Machine-learning estimates, not calculations

At the estimated HSE06 level, As on C's site next to interstitial O in 4H-SiC shows a reaction energy gain for As_C(+1) + O_i(0) → As_C–O_i(+1) of -0.13 eV.